Estimated by a model fitted to DFT

crystal; symmetry; system; functional; remark; result
wurtzite ZnO; -; Sb on the Zn sublattice paired with an interstitial Li atom at nearest-neighbour distance; ML-predicted HSE06; shallow levels aren't counted; thermodynamic charge transition level (+2/+1) from the valence band 2.38 eV
diamond; -; 1NN complex of N occupying one C site with substitutional Co on the C site; estimated HSE06; shallow levels aren't counted; transition level for 0/-1 relative to the VBM 4.35 eV
alpha-quartz SiO2; -; Li atom at an interstitial site beside Zn on the Si site; ML-estimated HSE06; shallow levels aren't counted; location of ε(+1/0) above the valence band edge 0.68 eV
diamond cubic Si; Fd-3m; complex of Pd in place of one Si atom and a Cr interstitial; surrogate HSE06; shallow levels aren't counted; ε(+1/0) referenced to the valence band edge 0.36 eV